Machine-learning estimates for real and hypothetical materials (not calculations):

Compound, Theory, Remark, Formation energy [eV/atom]
non-crystalline Si0.53Ta0.39La0.08O1.239N0.61, ML-r²SCAN, a learned potential made the glass, -2.29
amorphous Sc51Se32Ta8La9 oxide, ML-r²SCAN, a learned potential made the glass, -2.82
amorphous As89Ti6Al5 oxynitride with 14% N, ML-r²SCAN, a learned potential made the glass, -1.73
amorphous As33Ge20Se22S25, ML-r2SCAN+D3, a learned potential made the glass, -0.09
amorphous Sb oxynitride with 27% N, ML-r²SCAN, a learned potential made the glass, -1.26
non-crystalline 71TeO2-23.2Al2O3-5.8Y2O3 (mol%), ML-r²SCAN, a learned potential made the glass, -2.17
amorphous Si14Se13S73, ML-r2SCAN+D3, a learned potential made the glass, -0.20
non-crystalline Sr0.61Si0.39O1.081N0.206, ML-r²SCAN, a learned potential made the glass, -2.83
non-crystalline Al0.52Si0.38La0.1O1.358N0.221, ML-r²SCAN, a learned potential made the glass, -2.82
non-crystalline Ge14As11Te65Se10, ML-r2SCAN+D3, a learned potential made the glass, 0.06
amorphous Si96Ta4 oxide, ML-r²SCAN, a learned potential made the glass, -2.92
non-crystalline Ge31S19Se41Te9, ML-r2SCAN+D3, a learned potential made the glass, -0.17
non-crystalline Al0.6Si0.4O0.959N0.494, ML-r²SCAN, a learned potential made the glass, -2.33
non-crystalline Si0.79Mg0.21O1.559N0.154, ML-r²SCAN, a learned potential made the glass, -2.71
amorphous Ga21As19Se60, ML-r2SCAN+D3, a learned potential made the glass, -0.31
amorphous Ge44Y33Th23 oxide, ML-r²SCAN, a learned potential made the glass, -2.90
non-crystalline 58BaO-37SiO2-5TiO2 (mol%), ML-r²SCAN, a learned potential made the glass, -3.12
amorphous Si12Ga3Se85, ML-r2SCAN+D3, a learned potential made the glass, -0.12
amorphous Si85Y15 oxynitride with 36% N, ML-r²SCAN, a learned potential made the glass, -2.28
amorphous Sb66Sr34 oxide, ML-r²SCAN, a learned potential made the glass, -2.23
non-crystalline 33.3Ta2O5-45SiO2-17.8Al2O3-3.9Y2O3 (mol%), ML-r²SCAN, a learned potential made the glass, -3.01
non-crystalline As35Sb13Si10Te31Se11, ML-r2SCAN+D3, a learned potential made the glass, 0.03
non-crystalline Y39Se61, ML-r2SCAN+D3, a learned potential made the glass, -1.68
non-crystalline GaO1.091N0.273, ML-r²SCAN, a learned potential made the glass, -1.90
non-crystalline As31Ge12Si5Te52, ML-r2SCAN+D3, a learned potential made the glass, 0.09
non-crystalline 50Al2O3-28.6Ta2O5-21.4SiO2 (mol%), ML-r²SCAN, a learned potential made the glass, -3.03
non-crystalline As16Ge10Si74, ML-r2SCAN+D3, a learned potential made the glass, -0.40
non-crystalline Ge15Sb7Se78, ML-r2SCAN+D3, a learned potential made the glass, -0.08
non-crystalline Ge0.6Sr0.4O1.393N0.138, ML-r²SCAN, a learned potential made the glass, -2.38
non-crystalline Si0.79Sc0.13Al0.08O1.573N0.215, ML-r²SCAN, a learned potential made the glass, -2.74
non-crystalline 78.8SiO2-12.7Sc2O3-6.1Ta2O5-2.4Al2O3 (mol%), ML-r²SCAN, a learned potential made the glass, -3.06
amorphous Si6Ga12Ge15Se67, ML-r2SCAN+D3, a learned potential made the glass, -0.31